Estimates for ideal, clean interfaces

formula	method	remark	work of separation [J/m2]
Cu(111) on GaPO4(01−12) (berlinite structure)	ML-predicted r²SCAN+rVV10	this method failed a lab check: a work of adhesion's change between two substrates	0.88
cubic CuS2 (110)/orthorhombic Sc2Te3 (001) junction	ML-predicted r²SCAN+rVV10	this method failed a lab check: work of separation	0.95